Machine-learning estimates, not calculations

TiC [Fm-3m], migration of the Ni_Ti–V_Ti pair, rock-salt / ML-DFT-r2SCAN / migration barrier 4.67 eV
AlN, As_Al–Li_Al complex / estimated DFT-HSE06 / binding energy of the complex for neutral pair from neutral constituents (positive if bound) 5.75 eV